# Approximate values from a learned model for real and hypothetical materials (not calculations)

According to ML-r2SCAN+rVV10 with HSE06 band edges, S vacancy in KTmS2 [R-3m] (remark: further charges may be stable; 4f levels left out) has a transition level above valence band (+1/0) of 2.8 eV.